Machine-learning estimates, not calculations

formula  method  remark  result
cubic RhSi(110)/orthorhombic Ta5B6(010) interface  ML-predicted r2SCAN+rVV10  -  work of interfacial separation 3.9 J/m^2
fcc Au(110)/cubic FeNi3(110) interface  ML-predicted r2SCAN+rVV10  -  work of interfacial separation 3.2 J/m^2
antiperovskite Ti3InN(110)/CsCl-type HoHg(110) interface  ML-predicted r2SCAN+rVV10  -  work of interfacial separation 2.9 J/m^2
P6/mmm TiB2(10-11) on Pnma LaInO3(100)  ML-predicted r2SCAN+rVV10  this method failed a lab check: work of separation  work of interfacial separation 2.2 J/m^2
LaInO3(100) (orthorhombic perovskite type) covered by TiAl(101)  ML-predicted r2SCAN+rVV10  this method failed a lab check: a work of adhesion's change between two substrates  work of separation (WoS) 2.7 J/m^2
Li(110) on CaO(110) (rock salt structure)  ML-predicted r2SCAN+rVV10  this method failed a lab check: a work of adhesion's change between two substrates  work of separation (WoS) 1.5 J/m^2
Fm-3m ThN(100) on Pm-3m TbHg(110)  ML-predicted r2SCAN+rVV10  -  work of interfacial separation 2.1 J/m^2
orthorhombic ZrPtGe(001)/tetragonal MgF2(110) interface  ML-predicted r2SCAN+rVV10  this method failed a lab check: work of separation  work of interfacial separation 1 J/m^2
orthorhombic Bi2TeO6(110)/trigonal La2O3(0001) interface  ML-predicted r2SCAN+rVV10  -  work of interfacial separation 1.3 J/m^2
bcc Na(100)/rhombohedral B(10-11) interface  ML-predicted r2SCAN+rVV10  this method failed a lab check: work of separation  work of interfacial separation 1.7 J/m^2
cubic HfW2(111)/trigonal Ti6O(10-10) interface  ML-predicted r2SCAN+rVV10  -  work of interfacial separation 5.3 J/m^2
cubic GaSb(100)/cubic PbS(110) interface  ML-predicted r2SCAN+rVV10  -  work of interfacial separation 0.8 J/m^2
tetragonal Ti5Te4(110)/cubic La(111) interface  ML-predicted r2SCAN+rVV10  -  work of interfacial separation 1.6 J/m^2
Fm-3m NiSi2(110) on R-3m LiPb(11-20)  ML-predicted r2SCAN+rVV10  -  work of interfacial separation 1.1 J/m^2
cubic V3Sb(100)/cubic TaC(100) interface  ML-predicted r2SCAN+rVV10  -  work of interfacial separation 2.9 J/m^2
tetragonal BiOF(001)/trigonal CaMg2As2(0001) interface  ML-predicted r2SCAN+rVV10  -  work of interfacial separation 0.9 J/m^2
trigonal SrMg2Sb2(10-11)/rhombohedral GeSb2Te4(0001) interface  ML-predicted r2SCAN+rVV10  -  work of interfacial separation 0.3 J/m^2
CuPd(110) on TiAl-ended Ti3AlN(001) (antiperovskite structure)  ML-predicted r2SCAN+rVV10  this method has passed no lab check, and failed one on pairs that react  work of separation (WoS) 3.8 J/m^2
Ti5Si3(10−10) (Mn5Si3 type) covered by Au(111)  ML-predicted r2SCAN+rVV10  this method has passed no lab check, and failed one on pairs that react  work of separation (WoS) 3 J/m^2
orthorhombic PdSi(101)/rock-salt HoN(100) interface  ML-predicted r2SCAN+rVV10  this method failed a lab check: work of separation  work of interfacial separation 1.6 J/m^2
fcc Rh(110)/C15 ZrW2(110) interface  ML-predicted r2SCAN+rVV10  -  work of interfacial separation 6.7 J/m^2
P-6m2 TaN(10-10) on Pm-3m MgPd(110)  ML-predicted r2SCAN+rVV10  -  work of interfacial separation 1.8 J/m^2
Fm-3m TiC(100) on Pn-3m Ag2O(100)  ML-predicted r2SCAN+rVV10  this method failed a lab check: work of separation  work of interfacial separation 2.2 J/m^2
Td-TaIrTe4(001)/monoclinic As2S3(010) interface  ML-predicted r2SCAN+rVV10  this method failed a lab check: work of separation  work of interfacial separation 0.2 J/m^2
orthorhombic FeAl6(001)/cubic Mo3Si(110) interface  ML-predicted r2SCAN+rVV10  -  work of interfacial separation 4.7 J/m^2
TaN(11-20) [P-62m]/tetragonal BaTiO3(100) interface  ML-predicted r2SCAN+rVV10  this method failed a lab check: work of separation  work of interfacial separation 0.9 J/m^2
orthorhombic Ti9Se2(100)/rhombohedral RbLuS2(0001) interface  ML-predicted r2SCAN+rVV10  this method failed a lab check: work of separation  work of interfacial separation 0.3 J/m^2
fcc Al(100)/orthorhombic Ba2PdF6(100) interface  ML-predicted r2SCAN+rVV10  this method failed a lab check: work of separation  work of interfacial separation 1.1 J/m^2
tetragonal FeNi(001)/tetragonal BaTe2(101) interface  ML-predicted r2SCAN+rVV10  this method failed a lab check: work of separation  work of interfacial separation 1.7 J/m^2
cubic C(111)/cubic Na2S(110) interface  ML-predicted r2SCAN+rVV10  -  work of interfacial separation 1 J/m^2
C2/m TaSb2(20-1) on Fm-3m Ca(100)  ML-predicted r2SCAN+rVV10  -  work of interfacial separation 1.9 J/m^2
Td-WTe2(001)/tetragonal TaMoN(001) interface  ML-predicted r2SCAN+rVV10  -  work of interfacial separation 0.9 J/m^2